Estimated by a model fitted to DFT

- tungstenite (tungsten disulphide) (space group No. 194), complex formed by yttrium substituting for tungsten and boron substituting for tungsten: estimated HSE06 hybrid DFT E_bind (neutral pair from neutral constituents, positive if bound) 1.49 eV
- InGaZnO4 (space group P2/m), F on O's site next to Sr on Ga's site, an ordered alloy: surrogate HSE06 hybrid DFT E_bind ((F_O-Sr_Ga) (q = +1) from F_O (q = +1) + Sr_Ga (q = 0), positive if bound) 0.58 eV
- monoclinic zirconium oxide, complex formed by lithium at an interstitial site and tantalum substituting for zirconium: ML-estimated HSE06 hybrid DFT E_bind ((Ta_Zr-Li_i) (q = 0) from Ta_Zr (q = 0) + Li_i (q = 0), positive if bound) 0.31 eV
- theta-aluminium oxide, complex formed by copper at an interstitial site and calcium substituting for aluminum: ML-estimated HSE06 hybrid DFT E_bind (p-type limit, EF = Ev, positive if bound) 0.47 eV
- 2H-MoS2 (space group P63/mmc), Hf on Mo's site next to I on S's site: estimated HSE06 hybrid DFT E_bind (neutral pair from neutral constituents, positive if bound) 1.97 eV
- MgO (magnesia) (space group No. 225), complex formed by a magnesium-site vacancy and yttrium substituting for magnesium: surrogate HSE06 hybrid DFT E_bind ((Y_Mg-V_Mg) (q = -1) from Y_Mg (q = +1) + V_Mg (q = -2), positive if bound) 1.12 eV
- HfO2 (hafnium dioxide) (space group No. 29), complex formed by manganese at an interstitial site and molybdenum substituting for hafnium: surrogate HSE06 hybrid DFT E_bind ((Mo_Hf-Mn_i) (q = +1) from Mo_Hf (q = 0) + Mn_i (q = +1), positive if bound) 0.7 eV
- CuAu-I ordered InGaAs2 (space group P-4m2), F on As's site next to interstitial Na, an ordered alloy: ML-predicted HSE06 hybrid DFT E_bind ((F_As-Na_i) (q = -1) from F_As (q = 0) + Na_i (q = +1) + 2 e⁻, positive if bound) 0.54 eV
- wurtzite aluminium nitride, complex formed by chlorine at an interstitial site and oxygen substituting for nitrogen: ML-estimated HSE06 hybrid DFT E_bind ((O_N-Cl_i) (q = +1) from O_N (q = +1) + Cl_i (q = 0), positive if bound) 0.6 eV
- beta-Ga2O3 (space group C2/m), F on O's site next to Mn on Ga's site: ML-estimated HSE06 hybrid DFT E_bind ((F_O-Mn_Ga) (q = +3) from F_O (q = +1) + Mn_Ga (q = +2), positive if bound) -0.92 eV
- 4H-carborundum (space group No. 186), complex formed by fluorine at an interstitial site and boron substituting for carbon: ML-predicted HSE06 hybrid DFT E_bind ((B_C-F_i) (q = +1) from B_C (q = 0) + F_i (q = +1), positive if bound) 2.17 eV
- diamond (carbon), complex formed by chlorine at an interstitial site and oxygen on a lattice site: estimated HSE06 hybrid DFT E_bind ((O_C-Cl_i) (q = -1) from O_C (q = -1) + Cl_i (q = 0), positive if bound) 5.29 eV
- c-elemental silicon, complex formed by copper at an interstitial site and chlorine at an interstitial site: ML-predicted HSE06 hybrid DFT E_bind ((Cl_i-Cu_i) (q = +2) from Cl_i (q = +1) + Cu_i (q = +1), positive if bound) -0.06 eV
- low quartz (silicon dioxide), complex formed by sodium at an interstitial site and phosphorus substituting for silicon: ML-HSE06 hybrid DFT E_bind (p-type limit, EF = Ev, positive if bound) -1.29 eV
- zircon (ZrSiO4), complex formed by fluorine at an interstitial site and tin substituting for zirconium: surrogate HSE06 hybrid DFT E_bind (neutral pair from neutral constituents, positive if bound) 0.04 eV
- zinc-blende gallium(III) arsenide (space group No. 216), complex formed by tin substituting for gallium and hafnium substituting for gallium: ML-predicted HSE06 hybrid DFT E_bind ((Hf_Ga-Sn_Ga) (q = 0) from Hf_Ga (q = +1) + Sn_Ga (q = +1) + 2 e⁻, positive if bound) -0.26 eV